Machine-learning estimates

Task: estimate the ML-r2SCAN meta-GGA result for Zr2MoSi2 (P1).
Answer: SOC-corrected formation energy -0.8 eV/atom

Task: estimate the ML-HSE06 hybrid DFT result for AgInHfS3 (C2/c, No. 15).
Answer: estimated minimum direct band gap with spin-orbit coupling 1.5 eV

Q: What does ML-r2SCAN+rVV10 give for P2O5(100) grown on GeS(100)?
A: The dipole potential step across the interface is -0.3 eV.

Q: What does ML-r2SCAN+U and HSE06 give for Zn2Si7W2N14O4 (C2221)?
A: The highest polar longitudinal optical phonon frequency is 1254 cm⁻¹.